Task: estimate the ML-r2SCAN result for Nd₃GdIn₃Sb₄N₃ (I4̄2m).
Answer: electronic contribution to the dielectric constant from r2SCAN 14

Q: What does ML-HSE06 give for Rb₄GeCl₆ (R3̄c)?
A: The optical dielectric constant is 2.7.

Q: What does ML-HSE06 give for Rb₂Hg₃S₄ (Ibam)?
A: The optical dielectric constant is 4.8.

Q: What does ML-r²SCAN+U+rVV10 and HSE06 give for SrFe₅OsO₁₁ (P3̄m1)?
A: The optical dielectric constant is 5.6.

Q: What does ML-r2SCAN give for Ba2GeS4 (Immm)?
A: The electronic contribution to the dielectric constant from r2SCAN is 4.7.

Q: What does ML-r²SCAN and r²SCAN+rVV10 give for Mg2Sc4Al3V3Cr9S32 (P-1)?
A: The optical dielectric constant is 8.

Task: estimate the ML-HSE06, on the structure from r²SCAN result for Cd₃BeO₄ (P2/m).
Answer: high-frequency dielectric constant (HSE06) 4.4

Task: estimate the ML-r2SCAN result for KLu2F7 (R-3m).
Answer: electronic contribution to the dielectric constant from r2SCAN 2.2

Q: What does ML-r2SCAN give for Pr2Sn2O7 (Fd-3m)?
A: The electronic contribution to the dielectric constant from r2SCAN is 4.2.

Task: estimate the ML-r2SCAN result for Ca₅MgWO₆F₆ (P2).
Answer: electronic contribution to the dielectric constant from r2SCAN 2.9

Task: estimate the ML-r²SCAN+U and HSE06 result for Mn4SnH2Si4Ga2O18 (P-1).
Answer: optical dielectric constant 3.0

Task: estimate the ML-r2SCAN result for low-BaSi₂O₅.
Answer: optical dielectric constant 2.6